Estimates for ideal, clean interfaces

Sn (100) on top of rutile-type ZnF2 (110) by estimated r2SCAN+rVV10 (remark: this method failed a lab check: a work of adhesion's change between two substrates) => ideal work of separation 0.4 J m-2
P63/m Ti3Se4(10-10) on Pm-3m TiRu(110) by estimated r2SCAN+rVV10 => ideal work of separation 2.1 J m-2
AgAuF4 (110) on top of InSb (110) by estimated r2SCAN+rVV10 => ideal work of separation 0.9 J m-2
Pt3Ge (101) on top of Os (0001) by estimated r2SCAN+rVV10 => ideal work of separation 4.5 J m-2
Fm-3m Na2S(110) on F-43m GaP(110) by estimated r2SCAN+rVV10 => ideal work of separation 0.6 J m-2
NbRu (111) on top of MnAl (001) by estimated r2SCAN+rVV10 => ideal work of separation 4.4 J m-2
P42/mnm MoO2(001) on Fm-3m Xe(100) by estimated r2SCAN+rVV10 (remark: this method failed a lab check: work of separation) => ideal work of separation 0.2 J m-2
Ce (111) on top of wurtzite-type BeO (11−20) by estimated r2SCAN+rVV10 (remark: this method failed a lab check: a work of adhesion's change between two substrates) => ideal work of separation 1.1 J m-2
InP (100) on top of rhombohedral GeTe (11-20) by estimated r2SCAN+rVV10 => ideal work of separation 0.8 J m-2
InTe (110) on top of Sr2In2O5 (100) by estimated r2SCAN+rVV10 (remark: this method failed a lab check: work of separation) => ideal work of separation 1.9 J m-2
CoB (210) on top of FePt (001) by estimated r2SCAN+rVV10 => ideal work of separation 4.5 J m-2
In (101) on top of AlSb (110) by estimated r2SCAN+rVV10 (remark: this method failed a lab check: work of separation) => ideal work of separation 0.7 J m-2